ML-r2SCAN meta-GGA predicts that BePo in F-43m has a static dielectric constant of 10.0.

ML-r²SCAN and r²SCAN+rVV10 gives RbScSe$_2$ in R-3m a static dielectric constant of 13.0.

ML-r2SCAN meta-GGA gives NbO$_{11}$Ti$_3$V in P2$_1$/m a static dielectric constant of 72.

ML-r²SCAN and HSE06 gives CaHoCuO3Cl in R3m a static dielectric constant of 12.3.

ML-r²SCAN+U and HSE06 gives Al$_2$FeGaO$_6$ in R-3 a static dielectric constant of 13.5.

ML-r²SCAN+rVV10 predicts that Be2HgS3 in Cmc21 has a static dielectric constant of 10.6.

ML-r²SCAN and r²SCAN+rVV10 gives Ce3GdSb4Se12 in P21212 a static dielectric constant of 42.8.

ML-r²SCANh predicts that Al$_4$MgP$_4$Se in Cm has a static dielectric constant of 8.8.

ML-r2SCAN meta-GGA gives CuSc3O6 in P-1 a static dielectric constant of 19.3.

ML-r2SCAN meta-GGA predicts that F$_5$RbTe in Pnma has a static dielectric constant of 5.82.

ML-r²SCAN+rVV10 gives CuNaSe$_3$Zr in Cmcm a static dielectric constant of 60.4.

ML-r²SCANh gives GaMg$_2$O$_6$Sb in I4/m a static dielectric constant of 14.2.